compound & space group & case & functional & remark & result \\
\hline
crystalline Ti₃ScN₄ on ZrO₂ & - & - & ML-r²SCAN & a learned potential made the glass; this method failed a lab check & effective work function 3.63 eV \\
Ca2Mn4Rh3F24 & C2/m & - & ML-r²SCAN & - & electron effective mass 7.9 electron masses \\
CsDyO₂ & #141 & temperature: 300 & ML-r²SCAN & - & mean lattice thermal conductivity with one isotope of each element at 300 K by the Boltzmann equation in r2SCAN 4.5 W/(m K) \\
GaN(0001)–TiNiGa interface & - & - & ML-r2SCAN with HSE06 band edges & this method failed a lab check & electron barrier 0.55 eV \\
LaPd₄Ga₈(001) surface & #139 & - & ML-r²SCAN & - & work function 3.79 eV \\
amorphous Hf88In12 oxide & - & - & ML-r2SCAN+rVV10 & a learned potential made the glass & density 9.23 g/cm³ \\
sinoite (disilicon dinitride oxide) & - & native silicon interstitial (Siᵢ) & ML-HSE & further charges may be stable & transition level above valence band (0/-1) 4.63 eV \\
CoZnPt₂ & #136 & - & ML-HSE & - & predicted band gap 0.00 eV \\
Ta₂B₂As(101̄1) surface & #166 & - & ML-r²SCAN & - & surface energy 1.77 J/m² \\
amorphous silicon magnesium oxynitride (Si₀.₆₈Mg₀.₃₂O₀.₈₅₈N₀.₅₄₈) & - & - & ML-r²SCAN & a learned potential made the glass & predicted gap with tail states 3.33 eV \\
Ba₂Ra₃CaMn₆O₁₈ & #2 & - & ML-r2SCAN+U & - & hole mass 8.6 m_e \\
Ta3Ru on amorphous Al2O3 with 7 O/nm² between them & - & - & ML-r²SCAN & a learned potential made the glass & unrelaxed work of separation 2.24 J/m² \\